Learned estimates of DFT results for materials that may not exist (not simulated directly)

Calculations on V vacancy in K2Al3V4RuO17 [C2] (in the growth that favours it most) with ML-r2SCAN with HSE06 band edges (remark: further charges may be stable) yield an E_f(q = +2, EF = E_VBM) of 3.32 eV. With ML-r2SCAN + SOC, we obtain for Be2SO [I-42d] an electronic band gap at the r2SCAN+SOC level of 4.45 eV.